Surrogate-model predictions

Within ML-predicted HSE06, Ni_Si + V_Si complex [-1] in 3C-SiC is found to have a hopping barrier for long-range diffusion of 3.79 eV.
P-site As with an adjacent P vacancy in the +3 charge state in zinc-blende GaP was studied in ML-HSE06, where its rate-limiting migration barrier equals 2.41 eV.
The Cr interstitial carrying total charge 0 in wurtzite GaN was studied in estimated r2SCAN, where its migration barrier equals 1.69 eV.
Vacancy-mediated indium diffusion in NiSi (Pnma) (orthorhombic, on Si's site, paired with a vacancy of Si) was studied in ML-predicted r2SCAN, where its hopping barrier for long-range diffusion equals 1.96 eV.
Within surrogate r2SCAN, In migration by the interstitial mechanism in ZnTe (F-43m) (zinc-blende, charge +1) is found to have a migration barrier of 1.05 eV.
Within ML-predicted r2SCAN, I substituting Si and migrating via a Si vacancy in CoSi2 (fluorite-type) is found to have a hopping barrier for long-range diffusion of 2.11 eV.
Mobile interstitial B [+3] in C (Fd-3m) (diamond-cubic) was studied in ML-predicted r2SCAN, where its activation energy for migration equals 1.22 eV.
S(i)^-2 in ZnSe (F-43m) (zinc-blende) was studied in ML-estimated r2SCAN, where its migration barrier equals 1.16 eV.